To the reader: each result here is what a machine-learned model estimates the named functional would give, not a calculation or measurement. Some random noise has been added.

Evaluating the incremental interstitial binding energy for Nb at an interstitial site held at the Te4V cluster in Si (remark: all defects neutral) with ML-predicted HSE06 gives about 0.3 eV.
When an extra Cu atom between lattice sites at the Sc5Si3 (Mn5Si3 type)/SiGe(001) interface (remark: an idealized interface) is treated with ML-predicted r2SCAN, the segregation energy per atom (most stable interface position minus a position inside the semiconductor) is -1.8 eV.
We report the ML-predicted HSE06 interstitial trapping energy for interstitial O added to a vacant site bordered by two Bi in substitutional positions in Ge (remark: all defects neutral) as 1.7 eV.
ML-predicted HSE06 predicts the pair dissociation energy (energy needed to split the neutral pair into isolated neutral defects) for substitutional Ta and Ta at an interstitial site on neighbouring sites in germanium to be about 2.1 eV.
If ML-predicted r2SCAN is used for an interface between LaOs2 (relaxed from COD 1537874) and Si(111) containing a single Ru interstitial (remark: an idealized interface), the resulting segregation energy (energy change on moving the dopant from inside the semiconductor to its most stable interface site) is -2.15 eV.
Based on ML-predicted HSE06, the pair dissociation energy (energy needed to split the neutral pair into isolated neutral defects) for Si (Fd-3m) containing W on the Si sublattice and interstitial O as nearest neighbours is estimated at 0.8 eV.
If you need the energy of segregation (dopant at the optimal interface site minus dopant in the semiconductor) for an interstitial Fe atom at an interface site in the NiGe/SiGe(001) stack (remark: an idealized interface), ML-predicted r2SCAN gives -1.8 eV.
For substitutional Mo on the In site and Sc on the In sublattice side by side in In2O3 (Ia-3), the ML-predicted HSE06 pair binding energy (energy of the isolated neutral defects minus that of the neutral pair) is 0.5 eV.
For the Hf interstitial held at a vacancy with one Be on neighbouring lattice sites in Ge (remark: all defects neutral), the incremental interstitial binding energy at the ML-predicted HSE06 level of theory is 3.4 eV.
